monoclinic SiAs2Se5 (space group P21/c)
functional: ML-r2SCAN+rVV10
average LTC at 300 K excluding isotope scattering, from r2SCAN Boltzmann transport calculations: 0.9 W/m-K

Ba3ZnIrO6 (space group C2/c), at 300 K
functional: ML-DFT-r2SCAN
monoisotopic lattice thermal conductivity: 2.0 W/m-K

cubic SrZr3O4F6 (space group Fm-3m), evaluated at temperature T = 300 K
functional: ML-DFT-r2SCAN
monoisotopic lattice thermal conductivity: 4 W/m-K

stillwellite-type barium borophosphate
functional: ML-DFT-r2SCAN
average LTC at 300 K excluding isotope scattering, from r2SCAN Boltzmann transport calculations: 2.6 W/m-K

NiAlCr4S8 (space group P-1), at 300 K
functional: ML-DFT-r2SCAN
monoisotopic lattice thermal conductivity: 9 W/m-K

triclinic Lu2Fe(SO4)2(TeO3)2 (space group P-1), evaluated at temperature T = 300 K
functional: ML-DFT-r2SCAN
monoisotopic lattice thermal conductivity: 1.6 W/m-K

hexagonal Ba3Sr3Zn2Sb4O18 (space group P63/mmc), evaluated at temperature T = 300 K
functional: ML-DFT-r2SCAN
monoisotopic lattice thermal conductivity: 1.5 W/m-K

C6H10N4O (space group P-1), temperature: 300
functional: ML-DFT-r2SCAN
average LTC at 300 K excluding isotope scattering, from r2SCAN Boltzmann transport calculations: 2.0 W/m-K

rhombohedral ZnAlSbSe (space group R3m)
functional: ML-r2SCAN+rVV10
average LTC at 300 K excluding isotope scattering, from r2SCAN Boltzmann transport calculations: 10 W/m-K

BeGa2Se3S (space group P1), at 300 K
functional: ML-DFT-r2SCAN
monoisotopic lattice thermal conductivity: 13 W/m-K

monoclinic cobalt metavanadate (space group C2/m), evaluated at temperature T = 300 K
functional: ML-r2SCAN+U
monoisotopic lattice thermal conductivity: 4 W/m-K

Al3Bi3SbTe3As (space group Pc), at 300 K
functional: ML-r2SCAN+rVV10
monoisotopic lattice thermal conductivity: 3 W/m-K